Neural-network predictions

ML-r²SCAN+rVV10 with HSE06 band edges run on Ir₂Si(001)/cubic CdSe(110) interface (remark: this method failed a lab check) finished: Φ_Bn = -0.1 eV
ML-r²SCAN+rVV10 with HSE06 band edges run on MgAu(111)/rhombohedral Ga₂O₃(0001) interface (remark: this method failed a lab check) finished: Φ_Bn = 0.6 eV
ML-r²SCAN+rVV10 with HSE06 band edges run on Pm-3m MgAu(110) on P-3m1 TiS2(0001) (remark: this method failed a lab check) finished: Φ_Bn = 0.2 eV
ML-r²SCAN+rVV10 with HSE06 band edges run on Pd(110)/ScF₃(100) interface (remark: this method failed a lab check) finished: Φ_Bn = 2.5 eV
ML-r²SCAN+rVV10 with HSE06 band edges run on Cmce Ga(111) on R-3c GaF3(0001) (remark: this method failed a lab check) finished: Φ_Bn = 1.9 eV
ML-r²SCAN+rVV10 with HSE06 band edges run on MoC(10-11)/BaSe₃(101) interface (remark: this method failed a lab check) finished: Φ_Bn = 0.9 eV
ML-r²SCAN+rVV10 with HSE06 band edges run on PtSe₂(0001)/AlP(110) interface (remark: this method failed a lab check) finished: Φ_Bn = 0.9 eV
ML-r²SCAN+rVV10 with HSE06 band edges run on hexagonal La(0001)/cubic ZnS(111)A interface (remark: this method failed a lab check) finished: Φ_Bn = 1.0 eV